Calculated results with some random noise added

monoclinic HfO2, complex of C on the O site and a N atom occupying an O site by approximate HSE06 (remark: a level of C_O–N_O may be missing) => pair binding energy (C_O(+3) + N_O(-1) → C_O–N_O(+2)) 2.82 eV